Estimated by a model fitted to DFT

Crystal & Theory & Remark & W$_{sep}$ [J/m^2] \\
\hline
pyrite-type PdAs$_{2}$(100)/face-centered cubic Au(100) & surrogate r2SCAN+rVV10 & - & 2 \\
Pm-3n Cr3Si(100) on Cmmm Ta5B6(010) & surrogate r2SCAN+rVV10 & - & 6.28 \\
P6422 TaSi2(0001) on Fm-3m PaAs(100) & surrogate r2SCAN+rVV10 & - & 2.99 \\
orthorhombic Ba$_{2}$ZnAs$_{2}$(010)/β-Li$_{3}$Sb(110) & surrogate r2SCAN+rVV10 & - & 0.6 \\
monoclinic Ni$_{3}$Sn$_{4}$(100)/cubic AlP(100) & surrogate r2SCAN+rVV10 & this method failed a lab check: work of separation & 2.28 \\
orthorhombic BaAg$_{2}$(011)/α-Ti$_{3}$AlC$_{2}$(0001) & surrogate r2SCAN+rVV10 & - & 2.04 \\
tetragonal V$_{3}$B$_{2}$(110)/cubic YB$_{6}$(110) & surrogate r2SCAN+rVV10 & - & 4.81 \\
cubic LaNi$_{2}$(100)/cubic Sc$_{3}$InN(100) & surrogate r2SCAN+rVV10 & - & 2.49 \\
δ-TaNi$_{3}$(010)/rhombohedral Ti$_{2}$O$_{3}$(0001) & surrogate r2SCAN+rVV10 & - & 2.82 \\
tetragonal TmOI(001)/cubic LaAlO$_{3}$(110) & surrogate r2SCAN+rVV10 & - & 0.33 \\
1T-PtTe$_{2}$(0001)/hexagonal TaSi$_{2}$(10-11) & surrogate r2SCAN+rVV10 & - & 1.22 \\
Pnma GeSe(100) on R-3m YOF(01-12) & surrogate r2SCAN+rVV10 & - & 0.53 \\
tetragonal Co$_{2}$B(101)/hexagonal ZnO(0001)A & surrogate r2SCAN+rVV10 & this method failed a lab check: work of separation & 2.02 \\
orthorhombic BiNbO$_{4}$(010)/wurtzite-derived Zn$_{2}$PN$_{3}$(100) & surrogate r2SCAN+rVV10 & - & 1.15 \\
Im-3m Ir3Ge7(110) on C2/m SrBi2O4(100) & surrogate r2SCAN+rVV10 & this method failed a lab check: work of separation & 0.68 \\
cubic Ir(111)/orthorhombic Ba$_{2}$ZnSb$_{2}$(010) & surrogate r2SCAN+rVV10 & this method failed a lab check: work of separation & 2.04 \\
L12 Ni$_{3}$Si(110)/D03-ordered Fe$_{3}$Al(110) & surrogate r2SCAN+rVV10 & - & 4.6 \\
full-Heusler Co$_{2}$FeAl(100)/tetragonal TiAl$_{3}$(001) & surrogate r2SCAN+rVV10 & - & 5.62 \\
tetragonal CuAl$_{2}$(110)/hexagonal MoP(0001) & surrogate r2SCAN+rVV10 & - & 4.24 \\
face-centered cubic Pt(110)/rhombohedral CuRhO$_{2}$(01-12) & surrogate r2SCAN+rVV10 & this method failed a lab check: work of separation & 2.42 \\
TaN(10-10) [P-6m2]/rhombohedral Bi$_{2}$Se$_{3}$(0001) & surrogate r2SCAN+rVV10 & this method failed a lab check: work of separation & 0.31 \\
hexagonal Zn(0001)/cubic SrTiO$_{3}$(100) & surrogate r2SCAN+rVV10 & this method failed a lab check: work of separation & 0.8 \\
monoclinic Ca$_{3}$V$_{2}$O$_{8}$(100)/rhombohedral CdCN$_{2}$(01-12) & surrogate r2SCAN+rVV10 & - & 1.06 \\
orthorhombic YGe$_{3}$(010)/tetragonal Mo$_{2}$B(001) & surrogate r2SCAN+rVV10 & - & 4.61 \\
cubic TiRu(100)/trigonal La$_{2}$O$_{2}$S(0001) & surrogate r2SCAN+rVV10 & this method failed a lab check: work of separation & 1.89 \\
cubic SrPd$_{2}$(100)/trigonal Ce$_{2}$N$_{2}$Se(01-11) & surrogate r2SCAN+rVV10 & this method failed a lab check: work of separation & 1.54 \\
cubic NbO(100)/trigonal CaMg$_{2}$N$_{2}$(0001) & surrogate r2SCAN+rVV10 & this method failed a lab check: work of separation & 1.74 \\
Cmmm Nb5B6(010) on P63/mmc Os(0001) & surrogate r2SCAN+rVV10 & - & 5.27 \\
Fm-3m Fe3Si(110) on Fm-3m Al(111) & surrogate r2SCAN+rVV10 & - & 3.35 \\
R3m NiS(11-20) on P-6m2 WC(10-11) & surrogate r2SCAN+rVV10 & - & 3.15 \\
tetragonal Nb$_{4}$O$_{5}$(101)/rutile-type IrO$_{2}$(100) & surrogate r2SCAN+rVV10 & - & 3.26 \\
hexagonal MoP(10-10)/cubic ScAl$_{3}$(100) & surrogate r2SCAN+rVV10 & - & 2.69 \\